At the ML-r2SCAN with HSE06 band edges level, the 6H-SiC(0001̄)–BeAu interface (remark: this method failed a lab check) shows an n-type Schottky barrier height of 1.70 eV.